# Neural-network predictions for known or invented materials

When thortveitite-type In₂Si₂O₇(110) on a cubic AlSb(110) substrate is calculated with ML-r2SCAN+rVV10 (remark: this method failed a lab check), the work of separation (WoS) is 1.11 J m⁻².
We ran ML-r2SCAN+rVV10 on R-3 MgTiO3(01-12) on Ia-3 Gd2O3(110) (remark: this method failed a lab check) and found that its work of separation (WoS) is 1.90 J m⁻².